Machine-learning estimates for possibly hypothetical materials

We ran ML-r2SCAN+rVV10 on the (011) La5Sb4Te surface (Immm) and found that its WF is 3.2 eV.